About these data: all values are estimated by a machine-learned model of the named method and are neither calculated nor measured. Some random noise has been added.

Result for the Au(001)/α-MoB-structured WB(112) junction incorporating 11.7 atoms of carbon per square nanometre (remark: this method has passed no lab check, and failed one on pairs that react), ML-predicted r2SCAN+rVV10 level, work of separation after relaxation: 1.31 J/m2.
Note on the Nb(110)/BaO-terminated cubic perovskite-structured BaTiO$_{3}$(001) interface after the addition of 13.7 oxygen atoms per square nanometre (remark: this method failed a lab check: a work of adhesion's change between two substrates): work of separation with ML-predicted r2SCAN+rVV10 is 1.0 J/m2.
ML-predicted HSE06 | the (Ba_Zn–Ru_i) defect complex in zinc-blende ZnS | E_bind (neutral defects, positive if bound) | 0.5 eV
For the TaGe$_{2}$/Si(001) interface with interstitial platinum (remark: an idealized interface), the energy of segregation (dopant at the optimal interface site minus dopant in the semiconductor) at the ML-predicted r2SCAN level of theory is -2.79 eV.
In the ML-predicted HSE06 description of a dopant-vacancy complex of composition S2SiV in diamond-cubic Ge (Fd-3m), the total association energy (energy released when the vacancy and all dopants come together, all species neutral) is about 3.9 eV.
With exchange and correlation described by ML-predicted HSE06, the interstitial binding energy (relative to the existing neutral cluster and a distant neutral interstitial, positive if bound) for the defect in Si-I made by adding an extra aluminum atom between lattice sites to a dopant-vacancy complex of composition Mg3V is 3.30 eV.
Evaluating the work of separation for the interface between Ru(0001) and baryte-structured BaSO$_{4}$(100) containing an amount of chlorine equivalent to 0.38 ML (remark: this method failed a lab check: a work of adhesion's change between two substrates) with ML-predicted r2SCAN+rVV10 gives 0.5 J/m2.
Applied to a defect pair in ML MoS$_{2}$ with the Be_Mo substitutional defect next to an empty Mo lattice site, ML-predicted HSE06 gives the complex binding energy (sum of the two neutral formation energies minus that of the neutral pair) as 1.0 eV.
For the work of separation (relaxed separated slabs minus the joined interface, per unit area, with the impurity on its preferred side) for the Pt(111)/CuAl2-structured Ni$_{2}$B(101) junction incorporating 3.1 boron atoms per square nanometre (remark: this method has passed no lab check, and failed one on pairs that react), the ML-predicted r2SCAN+rVV10 value is 4.2 J/m2.
With ML-predicted HSE06, the defect-pair binding energy for substitutional lithium on the Mo site paired with one zirconium atom adsorbed on the sheet at nearest-neighbour distance in ML MoS$_{2}$ (remark: all defects neutral) is 6.15 eV.
If you need the pair binding energy (energy released on pairing) for neutral pair from neutral constituents for an In–Ru defect pair (In(Ge)–Ru(Ge)) in zinc-blende Si0.5Ge0.5 (an ordered alloy), ML-predicted HSE06 gives 0.5 eV.
